compound & symmetry & method & atomization energy per atom with SOC [eV per atom] \\
\hline
As3 Pd6 Y2 & P-62m & ML-DFT-r2SCAN & 4.62 \\
Cu1 Ga3 Y4 & P4/mmm & ML-DFT-r2SCAN & 4.14 \\